Estimates, from a fitted model

For each compound: ML-estimated coefficient of thermal conductivity [W m⁻¹ K⁻¹]; ML-estimated incompressibility [gigapascals]; ML-estimated volume per atom [Å³]; ML-estimated microhardness [GPa]
CsNa2P 1.02 20.6 29.2 1.3
TbTeAs 1.72 76 24.9 3.6
BiAlI6 0.416 10.9 41.8 0.77
Mg2Na2As2Bi2Ge 1.21 33.9 26.0 1.7
NaBi(GeO3)2 1.72 65 13.77 4.6
As0.23P0.77 11.1 30.6 20.1 4.5
Si0.95Sn0.05 33.8 90 20.8 9
Al5Zn3Si3P3O24 3.37 121 12.22 9
YGaSb 15.2 63 24.2 3.6
CaMgAsF 3.58 59 19.09 4.3
CuCr1.32Sn0.68S4 1.35 80 18.24 3.8
Zr0.65Ti0.35CoSb 12.3 132 18.01 7.5
Ca3InK3P4 1.78 34.6 28.0 2.8
Nb2PdSe6 5.5 46.6 21.4 2.4
Re3P7 17.6 212 14.59 15
RbAsS2 1.19 14.4 29.3 0.53
LiLaO2 2.91 101 13.39 5.2
Mn3Ge2Se6 2.73 37.6 23.2 2.2
Sr(HO)2 8.1 31.8 11.96 2.5
LiGdW2O8 (C2/c, monoclinic) 3.03 114 12.25 4.7
Yb5Ge2Sn6 14.6 58 25.2 1.9
BaGeH6O6 (P21/c, monoclinic) 1.15 35.9 10.46 1.8
La3Te2AsO13 2.27 123 14.15 5.8
Cs6S7Sn2B2H6 0.61 14.6 25.9 1.2
CdZrS3 1.72 63 22.2 2.4
Cd0.95Mg0.05Se 4.15 53 27.9 0.9
Cu0.24Ag0.76In5S8 (Fd-3m, cubic) 2.41 71 22.5 2.7
TiCuSb 6.7 93 17.46 4.8
CeSSbSe2 (P4/nmm, tetragonal) 0.63 55 26.1 1.6
Zr3Sb4Pd3 (I-43d, cubic) 3.02 117 20.1 5.6
LiSnBi 17.6 34.1 26.0 1.1
NH4PtNbO4 2.27 57 10.07 3.7